ML estimates.

ML-r2SCAN+rVV10 gives P-3m1 MgI2(0001) on P4mm BaTiO3(100) (remark: this method failed a lab check) a separation work of 0.3 J/m².